# Learned estimates of DFT results (not first-principles results)

According to ML-HSE06, Poᵢ in B₄Be₉Mg₆Po₁₅S₆ in Ama2 (remark: further charges may be stable) has a transition level ε(0/+1) measured from the VBM of 0.49 eV. According to ML-r2SCAN, a dilute Mn dopant in Pt in P6₃/mmc has a solution energy E_sol (elemental solute reference) of -2.09 eV. According to ML-r2SCAN, F₆FeIn₃ in R3 has an incompressibility of 19.5 GPa. According to ML-r²SCAN+rVV10, amorphous Si92B8 oxide (remark: a learned potential made the glass) has a ΔE_form of -2.94 eV atom⁻¹.